Surrogate-model predictions for possibly hypothetical materials (not calculations).

When Sr3SiTi2O9 [P-3m1] is calculated with ML-r2SCAN meta-GGA, the transverse elastic wave velocity vt is 4.95 km s⁻¹. We ran ML-r2SCAN meta-GGA on CaSi6Al12 [R-3m] and found that its bandwidth of hyperbolic dispersion is 0.000 eV. When Ca2GaPt3Sn4 [P-4m2] is calculated with ML-r2SCAN meta-GGA, the lowest-energy plasmon is 13.1 eV. When Si3CrMn2 [P4/mmm] is calculated with ML-r2SCAN meta-GGA, the ε2^inter(1.5 eV) is 22.0.